Machine-learning estimates, not calculations

Calculations on a Te–Nb defect pair (Te_O–Nb_Hf) in baddeleyite-type HfO₂ with ML-predicted HSE06 hybrid DFT (remark: shallow levels aren't counted) yield a charge-state transition level (0/−) referenced to the VBM of 4.29 eV. Calculations on C on Zr's site next to interstitial O in monoclinic ZrO2 in P21/c with estimated HSE06 hybrid DFT (remark: shallow levels aren't counted) yield a charge-state transition level (4−/6−) referenced to the VBM of 5.19 eV. Calculations on an O–Cr defect pair (O_C–Cr_Si) in 3C-SiC with estimated HSE06 hybrid DFT (remark: shallow levels aren't counted) yield a charge-state transition level (2+/+) referenced to the VBM of 1.58 eV.